Estimates, from a fitted model

# ML-estimated volume per atom [Å^3]; ML-estimated shear modulus [GPa]
MgH3Ru2, 8.8 67
Tb2Zn5In, 19.5 43.9
monoclinic CaBaH2As2O8 (P21/c), 13.1 31.7
CF4H6IN3, 11.9 5.3
K3ReGe4N4O2, 16.8 39.1
PbAl2O2V8Na4, 15.6 48.2
NaTi3H3N3ClO3, 12.5 28.1
Ba3MgAlSe4Cl3, 28 18.8
Ti7Ag2Ga2C2O12, 11.4 69
KLiZnO2, 12.9 36.9
monoclinic RbLaH2S2O9 (P21/c), 13.4 19.6
Cs3CoNi6Br2Cl15, 25 10.1
CoH6S2O8, 9.7 18.0
CuS3I, 25 11.7
triclinic Ba9H10NO (P-1), 22 13.9
C13H12Cl2N2OSr, 11.7 5.4